Machine-learning estimates, not calculations

ML-estimated HSE06 predicts that the 1NN complex of an interstitial Cr atom with Mg substituting for B in bulk hexagonal BN has a binding energy at E_F = the conduction band's bottom of 0.93 eV.
surrogate HSE06 predicts that Ag at a site normally held by Y immediately neighbouring a single W atom replacing Y in cubic Y2O3 (Ia-3) has a E_B (neutral) of 5.8 eV.
ML-estimated r2SCAN predicts that Pt(Si) diffusing via V(Si) carrying total charge 0 in Si (diamond-cubic) has an activation energy for migration of 1.45 eV.
ML-estimated HSE06 gives a complex of P substituting for O and an O_i interstitial in α-Al2O3 a complex binding energy for total charge +5 of 2.84 eV.
ML-predicted HSE06 gives an In atom occupying a Hf site paired with Na substituting for Hf in monoclinic HfO2 (remark: shallow levels aren't counted) a transition level above valence band (-1/-2) of 1.22 eV.
surrogate HSE06 gives C on Ge's site next to P on O's site in tetragonal GeO2 a binding energy with the Fermi level at the valence band's top of 2.84 eV.
ML-predicted HSE06 predicts that the Cu interstitial next to an extra F atom between lattice sites in 4H-SiC (remark: shallow levels aren't counted) has a 0/-2 charge-state transition energy above the VBM of 3.13 eV.
ML-HSE06 predicts that Y on In's site next to interstitial Ni in zinc-blende InP has a charge-conserving binding energy for Y_In(0) + Ni_i(+2) → Y_In–Ni_i(+2) of 0.13 eV.
estimated HSE06 gives the K_Ga-Si_Ga complex in wurtzite GaN a binding energy (positive if they attract) (K_Ga(+1) + Si_Ga(+1) → K_Ga–Si_Ga(+2)) of 0.28 eV.
estimated HSE06 predicts that a complex of a vacant O site and one Ni atom in an interstitial position at nearest-neighbour separation in α-BeO (remark: shallow levels aren't counted) has a +1/0 level relative to the VBM of 5.29 eV.
surrogate HSE06 predicts that the first-neighbour pair formed by F substituting for As and one Ni atom in an interstitial position in ZB GaAs (remark: shallow levels aren't counted) has a 0/-2 thermodynamic level (from VBM) of 1.23 eV.
surrogate HSE06 gives Hf on La's site next to interstitial Ni in hexagonal La2O3 a binding energy of the pair in charge state +2 of 0.32 eV.
ML-HSE06 predicts that the As_C-Pt_C pair in C (Fd-3m) has a binding energy of the +2 complex of -1.09 eV.
ML-HSE06 predicts that O substituting for Se adjacent to the Be-on-W substitution in 2H-WSe2 (P63/mmc) (remark: shallow levels aren't counted) has a ε(-3/-4) referenced to the valence band edge of 1.44 eV.
ML-predicted HSE06 gives the Li interstitial next to a single As atom replacing O in α-quartz SiO2 (P3221) (remark: shallow levels aren't counted) a distance of the 0/-2 level below the conduction band of 0.46 eV.
ML-predicted r2SCAN predicts that Ta(i) [+1] in zinc-blende GaP has a migration barrier of 1.61 eV.